crystal; space group; system; functional; remark; result
BeGe2P2; Pnna; Sb_Ge center; ML-DD-RSH-CAM; further charges may be stable; (+/0) defect level above the top of the valence band 1.03 eV
Heusler Co2MnGe(110) contact on orthorhombic BaMgF4(010); -; -; ML-r²SCAN+rVV10 with HSE06 band edges; this method failed a lab check; n-type Schottky barrier height 3.12 eV
NbO2; P21/c; (101) surface; ML-DFT (r2SCAN); -; surface energy σ 1.22 J m-2
As5Sc6Se; C2/m; (10-1) slab; ML-DFT (PBEsol); -; surface energy σ 0.74 J m-2
Gd7Al2Cu7Te7O10; P-1; -; ML-r²SCAN+U; -; static k value 19.5
Rh(001) bonded to Ga2O3(0001) (corundum structure); -; -; ML-r²SCAN+rVV10 with HSE06 band edges; -; n-type Schottky barrier height 1.87 eV
Nb8Ir7; Fm-3m; -; ML-DFT (r2SCAN); -; estimated Eg 0.00 eV
amorphous Si24Te19Se57 (at.%); -; -; ML-r²SCAN+rVV10; a learned potential made the glass; E 12.6 GPa
CdCu2Se4Si; Cm; at T = 300 K; ML-DFT (r2SCAN); -; phonon thermal conductivity of the isotopically pure crystal 2.57 W/m-K
Si(100) with a ZrC overlayer, with interfacial Hf; -; -; ML-r²SCAN with HSE06 band edges; this method failed a lab check; n-type Schottky barrier height 0.32 eV
Cu2O2ScSe2Y; P4mm; -; ML-DFT (r2SCAN); without LO-TO splitting; top zone-centre optical mode 527 cm-1
beta-Mo2O8RbSm; -; -; ML-DFT (r2SCAN); -; E_f -2.63 eV/atom